Provenance: each value below was estimated by a machine-learned model emulating the named method, and none was calculated or measured. Some random noise has been added.

ML-predicted HSE06 pair binding energy (energy of the isolated neutral defects minus that of the neutral pair) for a pair of adjacent defects in zinc-blende CdTe comprising the Se_Te substitutional defect and an extra O atom between lattice sites: about 0.5 eV.
The ML-predicted HSE06 value of the binding energy (neutral pair relative to its separate neutral parts, positive if bound) for the 1NN complex of an extra Ta atom between lattice sites with Zn occupying one Al site in AlN is 5.80 eV.
Within the ML-predicted HSE06 approximation, the binding energy for the O monovacancy adjacent to Y substituting for Sn in SnO (remark: all defects neutral) takes the value about 0.3 eV.
Applied to a single Al atom replacing Mo immediately neighbouring Sb occupying one Mo site in bulk 2H-MoS2, ML-predicted HSE06 gives the neutral-pair binding energy as 0.34 eV.
Using ML-predicted HSE06, we find that the binding energy (neutral pair relative to its separate neutral parts, positive if bound) for a defect pair in wurtzite ZnO with Si at a site normally held by O next to the C interstitial is 2.3 eV.
Evaluating the complex binding energy (sum of the two neutral formation energies minus that of the neutral pair) for the 1NN complex of Nb substituting for Be with one Na atom in an interstitial position in BeO with ML-predicted HSE06 gives about -0.2 eV.
